{"compound": "Sm2O2S (01-11) [P-3m1]/Cu2CdGeSe4 (001) [I-42m] heterostructure", "method": "ML-r2SCAN+rVV10 with HSE06 band edges", "remark": "4f levels left out", "valence band discontinuity ΔE_v (positive if higher in Sm2O2S) [eV]": -1.22}
{"compound": "Br6Cl6GaInRh2", "space_group": "P-1", "method": "ML-r2SCAN+rVV10", "electron effective mass [m0]": 3.5}
{"compound": "amorphous Hf2Ta2O9 on Si", "method": "ML-r2SCAN with hybrid band edges", "remark": "a learned potential made the glass; this method failed a lab check", "conduction band discontinuity (Hf2Ta2O9 relative to Si) [eV]": 0.94}
{"compound": "InGaP (12.5% In)/InGaP (75% In) heterojunction, strained to GaAs (001)", "method": "ML-HSE06 + spin-orbit coupling", "remark": "this method failed a lab check", "conduction band discontinuity ΔE_c (positive if higher in In0.75Ga0.25P) [eV]": -0.20}
{"compound": "K2S (111) [Fm-3m]/Ga2AsP (112) [P-4m2] [zincblende (110)] heterostructure", "method": "ML-r2SCAN+rVV10 with HSE06 band edges", "valence band discontinuity ΔE_v (positive if higher in K2S) [eV]": 0.60}
{"compound": "Sb2S3 (100) [Pnma]/SrZnF4 (001) [I4_1/a] heterostructure", "method": "ML-r2SCAN+rVV10 with HSE06 band edges", "valence band discontinuity ΔE_v (positive if higher in Sb2S3) [eV]": 4.11}
{"compound": "FrKO3Sn2 (0001) surface", "space_group": "R-3m", "method": "ML-r²SCAN", "ionization potential (IP) [eV]": 2.73}
{"compound": "Rb6Tl2In4Te2Se9", "space_group": "P-1", "method": "ML-r2SCAN+rVV10", "enthalpy of formation [eV/atom]": -0.96}
{"compound": "BaLaMgO6Ru (111) surface", "space_group": "F-43m", "method": "ML-r2SCAN+U", "surface energy γ [J/m^2]": 1.41}
{"compound": "Ta2C on top of c-BN (001)", "method": "ML-r2SCAN with HSE06 band edges", "remark": "this method failed a lab check", "n-type Schottky barrier [eV]": 2.81}
{"compound": "ZnCdSe (12.5% Zn)/ZnSeTe (12.5% Te) heterojunction, strained to GaAs (001)", "method": "ML-HSE06 + spin-orbit coupling", "remark": "this method failed a lab check", "conduction band discontinuity ΔE_c (positive if higher in ZnSe0.875Te0.125) [eV]": 0.80}
{"compound": "high-pressure cubic F2Pd (100) surface", "system": "from the bulk band edges", "method": "ML-HSE", "ionization potential (IP) [eV]": 7.58}
{"compound": "single-layer phosphorene supported on Mo (110)", "method": "ML-r2SCAN+rVV10 with HSE06 band edges", "remark": "this method failed a lab check", "n-type Schottky barrier [eV]": 0.61}
{"compound": "LaMgPt (11-20) surface", "space_group": "P-62m", "method": "ML-r²SCAN", "surface energy γ [J/m^2]": 1.00}
{"compound": "AgSb3Sn2", "space_group": "Cc", "method": "ML-r2SCAN+rVV10", "plasma frequency [eV]": 0.80}
{"compound": "NaZnZr2F11", "space_group": "C2/m", "method": "ML-r²SCAN", "enthalpy of formation [eV/atom]": -3.65}
{"compound": "Al0.75Ga0.25As/Al0.1875Ga0.8125As on Al0.5Ga0.5As(001)", "method": "ML-HSE06 + spin-orbit coupling", "remark": "this method failed a lab check", "conduction band discontinuity ΔE_c (positive if higher in Al0.1875Ga0.8125As) [eV]": -0.12}
{"compound": "a-Si-Ba-P-Sr-O (cation ratio Si:Ba:P:Sr = 68:18:12:2)", "method": "ML-r2SCAN+rVV10", "remark": "a learned potential made the glass", "formation energy per atom [eV/atom]": -2.99}
{"compound": "a-Hf-Y-Nb-B-O (cation ratio Hf:Y:Nb:B = 34:25:24:17)", "method": "ML-r2SCAN with HSE06's shift", "remark": "a learned potential made the glass; this method failed a lab check", "predicted Tauc optical gap [eV]": 4.50}
{"compound": "AuNiTe", "space_group": "Pnma", "method": "ML-r2SCAN, quasi-harmonic to first order", "direction-averaged linear expansion coefficient α_L(300 K) computed with the r2SCAN functional [×10⁻⁶ K⁻¹]": 17.5}
{"compound": "β-Al0.25In0.5Ga1.25O3/β-Al0.75Ga1.25O3 on β-Al0.25Ga1.75O3(−201)", "method": "an ML model of a dielectric-dependent hybrid + spin-orbit coupling", "remark": "this method failed a lab check", "conduction band discontinuity ΔE_c (positive if higher in β-Al0.75Ga1.25O3) [eV]": 0.68}
{"compound": "AuOPu3 (100) surface", "space_group": "I4/mcm", "method": "ML-r²SCAN", "electron work function [eV]": 2.79}
{"compound": "Al2MgMnO6 (10-14) surface", "space_group": "R-3", "system": "from the bulk band edges", "method": "ML-r2SCAN+U", "ionization potential (IP) [eV]": 7.88}
{"compound": "Ga2O3", "space_group": "R-3c", "system": "Cl on O's site", "method": "ML-HSE", "remark": "further charges may be stable", "charge-state transition level (+1/0) referenced to the VBM [eV]": 4.64}